Estimated by a model fitted to DFT

With surrogate HSE06, we obtain for Sr on Hf's site next to interstitial Cr in HfZrO4 [Pc] (an ordered alloy) (remark: shallow levels aren't counted) a E(-1/-2) − E_VBM of 4.1 eV.

Calculations on a complex of Sb replacing a Si atom and a Cu_i interstitial in silicon with ML-predicted HSE06 yield a binding energy (positive if they attract) (between neutral defects) of 0.25 eV.

Calculations on the +2 state of Mo interstitial in TiO2 (anatase) with ML-estimated r2SCAN yield a hopping barrier for long-range diffusion of 1.49 eV.

Calculations on diffusing Mn interstitials with charge +4 in α-Al2O3 with ML-predicted HSE06 yield a migration enthalpy of 3.59 eV.